Predictions of a model fitted to DFT for materials that may not exist (not calculations)

[ML-r2SCAN+U] NiInF6 (P-1, triclinic): K0 = 37 GPa